## GeWO5 (P-1), interstitial Mg (Mg_i)
an ML model of the study of a defect (r2SCAN, against HSE06's band edges) results
remark: further charges may be stable
defect formation energy at mid-gap under the most favorable growth conditions: -0.72 eV

## Rh4Fe3(3 0 1) slab (I4/mmm)
ML-DFT (r2SCAN) results
γ_surf: 2.18 J/m²

## GaN/amorphous Sm2O3 interface
ML-r2SCAN with hybrid band edges results
remark: a learned potential made the glass; this method failed a lab check; 4f levels left out
conduction-band edge of the insulator above that of the semiconductor: 1.16 eV

## SnCdN2(0 1 0) slab (Pmc21)
an ML model of the study of adsorption in HSE06+D4 (starting from r2SCAN's structures) results
CO adsorption energy (HSE06+D4): -1.04 eV